README: all listed values are machine-learned estimates of what the stated method would give and should not be cited as calculations or measurements. Some random noise has been added.

In this work, the binding energy of the added interstitial for the Al interstitial bound to a vacant site bordered by two Te in substitutional positions in Si (remark: all defects neutral) at the ML-estimated HSE06 level is 3.39 eV.
ML-estimated HSE06 defect-defect binding energy for the 1NN complex of interstitial Ni with the Se_Ge substitutional defect in germanium (remark: all defects neutral): 0.6 eV.
Next is a pair of adjacent defects in germanium comprising interstitial Cu and substitutional Br (remark: all defects neutral), where ML-estimated HSE06 puts the pairwise binding energy at 1.6 eV.
For the nearest-neighbour configuration of Sr at a site normally held by Ge and Cr occupying one Si site in SiGe, ordered as zinc blende (the real alloy is random), ML-estimated HSE06 gives the pair binding strength (energy by which the neutral pair lies below its separate neutral constituents) as 2.2 eV.
[ML-estimated HSE06] The binding energy (cost of moving the two defects far apart, all species neutral) for the nearest-neighbour configuration of a single vanadium interstitial and the Co_Si substitutional defect in SiGe, ordered as zinc blende (the real alloy is random) is about 2.4 eV.
Based on ML-estimated HSE06, the defect binding energy (pair and separate parts all uncharged, positive means bound) for Mn at a site normally held by Si and a single Mg atom replacing Si in adjacent positions in the SiGe (F-43m) lattice is estimated at about 1.1 eV.
We report the ML-estimated HSE06 pairing energy (isolated neutral defects minus neutral pair, positive if bound) for Mg on the Ge sublattice adjacent to one Co atom in an interstitial position in SiGe, ordered as zinc blende (the real alloy is random) as about 2.1 eV.
For Ge containing a single Cu interstitial attached to a monovacancy with two Se substituted in its first shell, the interstitial detachment energy (cost of moving the added interstitial far from the cluster, all species neutral) expected from ML-estimated HSE06 is about 2.48 eV.
For the defect in Si made by adding a single Au interstitial to a complex of one vacancy and two Bi on adjoining lattice sites (remark: all defects neutral), the stepwise interstitial binding energy expected from ML-estimated HSE06 is 4.05 eV.
